orthorhombic trizinc diarsenate [Cmce], (130) slab by ML-r2SCAN+U -> ionization energy 7.6 eV
triclinic barium metasilicate [P$\bar{1}$], (011) slab, from the bulk band edges by ML-HSE06 -> ionization energy 6.1 eV